These calculated values have been blurred a little, so none is exact.

Method: approximate r2SCAN; property: migration barrier in all three dimensions; structure: migration of the Pd interstitial in anatase titanium dioxide (+2 charge state); value: 0.9 eV.
The approximate HSE06 functional places the metastable (+2/+1) level's depth below the conduction band minimum for Si on the Ga site neighboring an O vacancy (Si(Ga)–V(O)) in monoclinic gallium(III) oxide at 1.93 eV.
Within the approximate HSE06 approximation, the binding energy for neutral pair from neutral constituents (positive means attraction) for C on the Si site neighboring Li in an interstitial position (C(Si)–Li(i)) in quartz (silica) (P3_221, trigonal) (remark: C_Si–Li_i can rearrange into a lower defect) takes the value 1.62 eV.
Property: upper-bound estimate of the three-dimensional migration energy barrier; system: migration of the Li interstitial in α-quartz germania (+1 charge state); approximate r2SCAN value: about 1.7 eV.
When the TiC(100)/PtSe2 monolayer junction (remark: this method failed a lab check: a barrier's change between two contacts, against spectra) is treated with approximate r²SCAN+rVV10 with HSE06 band edges, the Schottky barrier Φp is 0.8 eV.
Estimated (0/-1) level's depth below the conduction band minimum for B on the Al site neighboring a native N interstitial (B(Al)–N(i)) in wurtzite aluminum nitride (approximate HSE06): about 2.91 eV.
For the (+4/+2) level relative to the valence band maximum of C on the O site neighboring W on the Hf site (C(O)–W(Hf)) in baddeleyite-type hafnia (remark: the host may rearrange around C_O–W_Hf(+4); C_O–W_Hf can rearrange into a lower defect), approximate r2SCAN yields 1.4 eV.
Here the VBM of MoTe2 relative to BiOBr for BiOBr/MoTe2 bilayer (remark: this method failed a lab check: barrier for holes) is given by approximate r²SCAN+rVV10 with HSE06 band edges as 2.8 eV.
In approximate r²SCAN with hybrid band edges, the ΔEv (hole barrier) associated with the amorphous Ga0.6Y0.4O1.5/SiGe insulator-semiconductor interface (remark: a learned potential made the glass; this method failed its lab check) is 3.64 eV.
In the case of β-AlGaO3/β-Al1.5In0.5O3 on β-Ga2O3(001) (remark: this method failed a lab check: barrier for holes), the VBM of β-AlGaO3 relative to β-Al1.5In0.5O3 from approximate dielectric-dependent hybrid + SOC is about 0.07 eV.
Property: ΔE relative to the closest pair (lowest found, q = -1, d = 4.84 Å); system: F on the O site neighboring a Sr vacancy (F(O)–V(Sr)) in antiferrodistortive STO (remark: sensitive to the host's soft mode; the perfect host can distort, which the reference lacks); approximate r2SCAN value: about -0.10 eV.
Q: What is the approximate r²SCAN with HSE06 band edges Schottky barrier Φp for MgGa2 on AlGaN2(10-10) (remark: this method failed its lab check)? A: 1.75 eV.
If approximate r2SCAN is used for the Si0.75Ge0.25/Si(110) heterojunction with Ga on an interfacial Ge or Si site (1.19×10¹⁴ cm⁻²) (remark: the alloy is an ordered stand-in), the resulting energy change on moving the impurity from bulk silicon to the interface is -0.22 eV.
At the approximate r²SCAN with HSE06 band edges level, the Schottky barrier Φn for YSb/Si(110) (remark: this method failed its lab check) is about 0.7 eV.
At the approximate HSE06 level, the binding energy for Fermi level at the valence band maximum (positive means attraction) for B on the Mg site neighboring Ti on the Mg site (B(Mg)–Ti(Mg)) in rock-salt magnesium oxide (remark: B_Mg–Ti_Mg can rearrange into a lower defect) is about 0.20 eV.
Q: What is the approximate HSE06 binding energy for neutral pair from neutral constituents (positive means attraction) for F on O's site next to Ge on Y's site in cubic Y2O3 (Ia-3)? A: 3.36 eV.
Q: What is the approximate r²SCAN+rVV10 with HSE06 band edges VBM of BaTiO3 relative to MgAs4 for the rhombohedral BaTiO3(11-20)/MgAs4(100) interface? A: -3.41 eV.
